Learned estimates of DFT results for real and hypothetical materials (not simulated directly):

ML-r²SCAN, quasi-harmonic to first order run on BaAl2Te2Se2O7 (space group P-1, #2) finished: αV/3 at 300 K (r2SCAN) = 9.6 ppm/K
ML-r2SCAN run on Fe2Zn3Si (space group Fd-3m, #227) finished: direction-averaged coefficient of linear thermal expansion (CLTE) at 300 K = 15.1 ppm/K
ML-r²SCAN, quasi-harmonic to first order run on PtSnO4 (space group P2/m, #10) finished: αV/3 at 300 K (r2SCAN) = 4.1 ppm/K
ML-r2SCAN run on Mn2Be2Si3O10 (space group Pbcm) finished: direction-averaged coefficient of linear thermal expansion (CLTE) at 300 K = 5.4 ppm/K
ML-r²SCAN, quasi-harmonic to first order run on La2YAs3Pt3O18 (space group R-3m, #166) finished: αV/3 at 300 K (r2SCAN) = 4.2 ppm/K
ML-r²SCAN, quasi-harmonic to first order run on Mn3Ge3B4S6 (space group P-1, #2) finished: αV/3 at 300 K (r2SCAN) = 8.8 ppm/K
ML-r2SCAN run on TcOs3N3Cl9O4 (space group P21) finished: direction-averaged coefficient of linear thermal expansion (CLTE) at 300 K = 21.5 ppm/K
ML-r2SCAN run on LaCoSi3 (space group C2, #5) finished: direction-averaged coefficient of linear thermal expansion (CLTE) at 300 K = 10.0 ppm/K